Estimates, from a fitted model

ML-estimated room-temperature thermal conductivity [W/mK]
P2MgO6 | 5.5
Ag3SbS4 | 0.487
LiSc₂AgSe₄ | 1.31
TaAgS₂ | 8.4
LiNa3(RuO3)2 | 3.46
NdAlS₃ | 1.41
Cs₄NiCl₆ | 0.55
As₀.₁P₀.₉ | 9.0
MgSiN₂Yb₀.₀₁₂Dy₀.₀₀₈O₀.₀₃ | 17.4
AlSe₃B | 2.90
Sr₂SiH₃I₅ | 0.64
Ba3Mo6S14Cl14 | 1.15
Rb₂Sr₂HgI₈ | 0.308
TiSiO₄ | 6.1
Mn₀.₉₄Mg₀.₀₆S₁.₉ | 3.24
La3Yb5O12 | 3.20
MnReSeF10 | 1.09
Dy₂SrGa₂O₇ | 2.86
ordered Ba₀.₅Ca₀.₅Mg₉Si₁.₅Ge₃.₅ | 2.05
Cmcm FeZr₂O₅ | 3.69
GeHgS₂ | 1.61
CaSiTeO₆ | 6.4
CrNd₂Te₃O₁₂ | 1.70
AlSb₀.₉₆P₀.₀₄ | 22.5